formula; functional; remark; predicted Tauc gap [eV]
Ti15.6Ba14.4Zr11.1O41.2N17.7 glass; ML-r²SCAN with HSE06's shift; "a learned potential made the glass; this method failed a lab check"; 3.43